Machine-learning estimates, not calculations

{"formula": "monoclinic HfO2", "sg": "P21/c", "case": "Be_Hf-Ca_Hf complex", "xc": "estimated HSE06", "pair binding energy (Be_Hf(-1) + Ca_Hf(0) → Be_Hf–Ca_Hf(-1)) [eV]": 1.77}
{"formula": "4H-SiC", "sg": "P63mc", "case": "Cl substituting for C paired with Y substituting for Si at nearest-neighbour distance", "xc": "surrogate HSE06", "binding energy (positive if they attract) (Cl_C(+3) + Y_Si(-1) → Cl_C–Y_Si(+2)) [eV]": 2.33}